Estimated by a model fitted to DFT

crystal  space group  case  method  remark  result
zinc-blende Si0.5Ge0.5  -  pair made of zirconium replacing silicon and a vanadium interstitial defect, long-range-ordered alloy  surrogate HSE06  -  binding energy for Zr_Si^{0} + vanadium_i^{0} → (Zr_Si–vanadium_i)^{0} (positive = bound) 0.43 eV
alpha-quartz GeO2  P3121  interstitial Cu next to interstitial Li  surrogate HSE06  shallow levels aren't counted  trap level Et − Ev (+3/+2) 0.71 eV
4H-SiC  -  vacancy-chromium pair (V_Si–Cr_i)  estimated HSE06  -  binding energy for V_Si^{-2} + Cr_i^{0} → (V_Si–Cr_i)^{-2} (positive = bound) 4.86 eV
sapphire (Al2O3)  -  phosphorus-silicon pair (P_O–Si_Al)  ML-predicted HSE06  -  binding energy for P_O^{+3} + Si_Al^{+1} → (P_O–Si_Al)^{+4} (positive = bound) -0.56 eV
α-quartz SiO2  -  gallium-beryllium pair (Ga_Si–Be_i)  estimated HSE06  -  binding energy for Ga_Si^{-1} + Be_i^{0} → (Ga_Si–Be_i)^{-1} (positive = bound) 0.59 eV
wurtzite GaN  P63mc, #186  F_i migration, 1+ charge state  ML-predicted r²SCAN  -  migration barrier 1.78 eV
wurtzite AlN  -  carbon-silicon pair (C_Al–Si_Al)  ML-estimated HSE06  shallow levels aren't counted  trap depth Ec − Et (+1/0) 2.04 eV
ordered Hf0.5Zr0.5O2  Pc, #7  gallium-zinc pair (Ga_Hf–Zn_Hf), long-range-ordered alloy  estimated HSE06  -  binding energy for neutral defects (positive = bound) 0.96 eV
HfO2  Pca21  W migration by the interstitial mechanism, polar orthorhombic, charge +4  ML-r²SCAN  -  migration barrier 2.84 eV
2H-MoS2  P63/mmc, #194  zinc-zirconium pair (Zn_Mo–Zr_Mo)  ML-estimated HSE06  shallow levels aren't counted  trap level Et − Ev (−2/−3) 1.17 eV
rhombohedral perovskite LaAlO3  -  potassium-sodium pair (K_La–Na_Al)  ML-estimated HSE06  shallow levels aren't counted  trap level Et − Ev (−1/−2) 0.82 eV
periclase (MgO)  -  arsenic-indium pair (As_Mg–In_Mg)  ML-HSE06  shallow levels aren't counted  trap level Et − Ev (0/−1) 6.01 eV
rhombohedral LiTaO3  R3c, #161  Ar_i migration, neutral charge state  ML-predicted r²SCAN  -  migration barrier 0.95 eV
β-Ga2O3  C2/m  Ge on Ga's site next to Sc on Ga's site  ML-predicted HSE06  -  binding energy for Fermi level in the middle of the gap (positive = bound) 0.04 eV
Si2N2O  Cmc21  Ru migration by the interstitial mechanism, orthorhombic, charge +2  ML-estimated HSE06  -  migration barrier 0.79 eV
beta-Si3N4  P63/m  C on Si's site next to Zr on Si's site  estimated HSE06  shallow levels aren't counted  trap level Et − Ev (+1/0) 0.74 eV
monoclinic ZrO2  P21/c  Na on Zr's site next to Na on Zr's site  estimated HSE06  shallow levels aren't counted  trap level Et − Ev (0/−2) 0.92 eV
cubic Sc2O3  -  copper-germanium pair (Cu_Sc–Ge_Sc)  ML-HSE06  shallow levels aren't counted  trap level Et − Ev (+2/+1) 0.4 eV
diamond cubic Si  Fd-3m, #227  silver-carbon pair (Ag_Si–C_Si)  ML-predicted HSE06  shallow levels aren't counted  trap depth Ec − Et (0/−1) 0.49 eV
zinc-blende GaAs  F-43m, #216  arsenic-lithium pair (As_Ga–Li_i)  surrogate HSE06  -  binding energy for neutral defects (positive = bound) 0.32 eV
rutile TiO2  P42/mnm, #136  Mn_i migration, 2+ charge state  ML-estimated HSE06  -  migration barrier 0.87 eV
InGaZnO4  P2/m  As on Ga's site next to interstitial O, an ordered alloy  surrogate HSE06  -  binding energy for neutral defects (positive = bound) 1.75 eV